Estimates, from a fitted model

# ML-estimated linear thermal expansion coefficient [10⁻⁶/K]; ML-estimated microhardness [GPa]; ML-estimated thermal conductivity [W m⁻¹ K⁻¹]
Yb0.6Na0.4 is 32 0.389 7.5
FeRbSrF6 is 17 2.19 1.65
YCaF6 is 14 2.56 5.1
AuScMo2C2 is 7.6 6.9 16.3
cubic AuNi2Zr (space group Fm-3m, #225) is 11 4.03 24.5
Eu2NaSi4O10Cl is 11 6.7 2.16
Al2Si4S11 is 11 2.27 4.61
Sc3Se4 is 13 3.51 12.2
HfMo2S0.03O7.97 is 2.7 5.4 3.09
Ba0.57Sr0.43MoO4 is 12 3.35 2.95
Fe2N0.721O0.1113C0.0477 is 17 7.8 5.1
SrTe3C (space group Pnma) is 22 1.22 0.91
RbPO2 is 30 1.86 1.74
GaAgSi2Se6 is 10 3.20 0.72
CrSr2O5 is 15 3.91 2.21
Li12Sb4Te13 is 25 1.09 0.80
TaBiTeO6 is 8.0 4.52 1.27
SbH3AgF3 is 27 1.14 1.26
Gd3NbW3O16 is 7.6 5.9 1.95
orthorhombic Y2.89Ca0.11GaO6 (space group Cmc2_1, #36) is 10 9.6 3.64
trigonal FeLiSrF6 (space group P-31c, #163) is 15 2.46 2.61
orthorhombic TiAsCl7O (space group Pbca, #61) is 26 1.12 1.02
ScKB8 is 9 27.3 33.5
F10ORb4Ru2 is 28 2.41 0.89
In2Mg3O12Si3 is 7.0 11.2 4.17
TaLa2BO7 is 9 7.4 1.60
CuSe6As2 is 17 1.26 1.76
Fe5Ge2 is 13 4.18 11.6
Si136Ag24 is 6.5 6.5 11.9
LiInLu3 is 14 2.94 13.6
CePt2B2N is 9 10.7 13.3
Ta2BaO6 is 7.1 7.5 2.54